# Approximate values from a learned model for possibly hypothetical materials (not calculations)

ML-DFT-PBEsol run on ZrRh2Zn3 (space group P6/mmm, hexagonal), neutral Zr vacancy, Zr-rich chemical potentials finished: E_f = 2.91 eV
ML-r2SCAN+rVV10 run on BaHgTe2 (space group I4/mcm, tetragonal) finished: average electron effective mass = 0.28 m0
ML-r2SCAN+rVV10 with HSE06 band edges run on cubic La2Hf2O7(110)/orthorhombic Si2CN4(100) junction finished: Ev(La2Hf2O7) - Ev(Si2CN4) = -0.57 eV
ML-r2SCAN+rVV10 with HSE06 band edges run on trigonal Ag2F(10-10) on a cubic SrTiO3(100) substrate (remark: this method failed a lab check) finished: n-SBH = 1.03 eV
ML-DFT (r2SCAN) run on Tl2Se2O5 (space group R32, rhombohedral) finished: heat of formation = -0.87 eV/atom
ML-DFT (r2SCAN) run on Mn11Sb8 (space group Pnma, orthorhombic), (001)-oriented surface finished: vacuum work function = 4.33 eV
ML-DFT (r2SCAN) run on Ca6Ga2As2Se5 (space group P6_3/mmc, hexagonal) finished: r2SCAN electronic dielectric constant = 7.07
ML-DFT (r2SCAN) run on Sn4Mo7SeO32 (space group P1, triclinic), (101)-oriented surface finished: γ_surf = 0.56 J/m²